Calculated results with some random noise added

zinc-blende ZnS (space group F-43m), Na at a site normally held by Zn and a single H interstitial on neighbouring sites by approximate HSE06 => transition level above valence band (0/-2) 2.49 eV
alpha-quartz SiO2, P_Si-Zr_Si pair by approximate HSE06 (remark: the host may rearrange around P_Si–Zr_Si(-1)) => location of ε(+1/-1) above the valence band edge 5.57 eV
Hf0.5Zr0.5O2 in hafnia's polar orthorhombic form, with Hf and Zr in alternate (001) planes, Si occupying one Hf site and W at a site normally held by Hf side by side by approximate HSE06 => +2/+1 ionization level above the VBM 3.23 eV
InGaZnO4 (space group P2/m), complex of the N-on-O substitution and the F interstitial at nearest-neighbour separation, an ordered alloy by approximate HSE06 (remark: N_O–F_i(0) can rearrange into a lower defect; the host may rearrange around N_O–F_i(0); N_O–F_i can rearrange into a lower defect) => transition level for 0/-1 relative to the VBM 1.84 eV
wurtzite GaN, C occupying one N site adjacent to one B atom in place of a host Ga atom by approximate HSE06 (remark: B_Ga–C_N(+4) has rearranged away from the named sites; B_Ga–C_N(+3) has rearranged away from the named sites) => +4/+3 level relative to the VBM 0.64 eV
4H-SiC (space group P63mc), substitutional O on the C sublattice by approximate HSE06 => transition level above valence band (+1/0) 3.1 eV
silicon, complex of aluminum substituting for silicon and a tin atom occupying a silicon site by approximate HSE06 (remark: Al_Si–Sn_Si(+1) may not be converged; Al_Si–Sn_Si(0) may not be converged; at or just beyond a band edge in HSE06) => thermodynamic charge transition level (+1/0) from the valence band 0.46 eV
rhombohedral LaAlO3 (space group R-3c), N atom occupying an O site by approximate HSE06 => ε(+4/+3) referenced to the valence band edge 0.42 eV
beta-Si3N4 (space group P63/m), missing N atom by approximate HSE06 => ε(0/-1) − E_V 2.77 eV
bixbyite In2O3, C on O's site next to Si on In's site by approximate HSE06 (remark: C_O–Si_In(+4) has rearranged away from the named sites; C_O–Si_In(+3) has rearranged away from the named sites) => energy of the +4/+3 transition above the valence band top 2.43 eV
hexagonal La2O3, N_O substitution by approximate HSE06 (remark: the host may rearrange around N_O(+2)) => ε(+2/0) referenced to the valence band edge 1.62 eV
hafnon, HfSiO4, F on O's site next to a vacancy of Hf by approximate HSE06 (remark: F_O–v_Hf(-5) has rearranged away from the named sites; the host may rearrange around F_O–v_Hf(-5); F_O–v_Hf(-5) may not be converged) => ε(-3/-5) above the valence band maximum 6.81 eV